## P42/mmc PtS(100)/P4/nmm AcOCl(001)
ML-r²SCAN+rVV10 results
remark: this method failed a lab check
work per unit area to separate the interface into two free surfaces: 0.7 J m⁻²

## F-43m BP(110)/Cmce Ba5Sb4(201), lattice match 2
ML-r²SCAN+rVV10 results
remark: this method failed a lab check
work per unit area to separate the interface into two free surfaces: 1.0 J m⁻²